Machine-learning estimates, not calculations

Within ML-r2SCAN+rVV10, Cr(110) deposited on polar orthorhombic hafnia-structured HfO2(110) (remark: this method failed a lab check: a work of adhesion's change between two substrates) is found to have a work of separation of 2.32 J/m2.
Within ML-r2SCAN+rVV10, Au(110) deposited on V3Sb(100) is found to have a work of separation of 3.26 J/m2.
Within ML-r2SCAN+rVV10, TaNi3(010) deposited on Fe(100) is found to have a work of separation of 4.56 J/m2.
Within ML-r2SCAN+rVV10, P-6m2 NbN(10-11) on P63/mcm Zr5Ge3(10-10) is found to have a work of separation of 3.48 J/m2.
Within ML-r2SCAN+rVV10, NbAs2(001) deposited on ZrIr3(110) is found to have a work of separation of 4.36 J/m2.
LaTe(100) deposited on K2MgH4(001) was studied in ML-r2SCAN+rVV10 (remark: this method failed a lab check: work of separation), where its work of separation equals 0.35 J/m2.
Within ML-r2SCAN+rVV10, RuAl(111) deposited on Li3P(0001) (remark: this method failed a lab check: work of separation) is found to have a work of separation of 3.17 J/m2.
Within ML-r2SCAN+rVV10, GaF3(01-12) deposited on LaAsTe(001) is found to have a work of separation of 0.85 J/m2.
NbP(001) deposited on Na4OI2(001) was studied in ML-r2SCAN+rVV10 (remark: this method failed a lab check: work of separation), where its work of separation equals 0.77 J/m2.
WO3(001) deposited on Cu2ZnSnS4(001) was studied in ML-r2SCAN+rVV10, where its work of separation equals 0.58 J/m2.
Fm-3m Cs2SnCl6(110) on P42/nmc ZrO2(100) was studied in ML-r2SCAN+rVV10, where its work of separation equals 0.36 J/m2.
Within ML-r2SCAN+rVV10, LaNi2(110) deposited on LiI(111) (remark: this method failed a lab check: work of separation) is found to have a work of separation of 0.85 J/m2.
Within ML-r2SCAN+rVV10, ZrTe(10-10) deposited on ZnSb(010) (remark: this method failed a lab check: work of separation) is found to have a work of separation of 0.3 J/m2.
I4/mmm In(101) on P42/mnm CrO2(100) was studied in ML-r2SCAN+rVV10, where its work of separation equals 1.22 J/m2.
Within ML-r2SCAN+rVV10, NaInSe2(01-12) deposited on SrZnF4(112) is found to have a work of separation of 0.79 J/m2.
FeAs2(010) deposited on K2PtCl4(001) was studied in ML-r2SCAN+rVV10, where its work of separation equals 0.15 J/m2.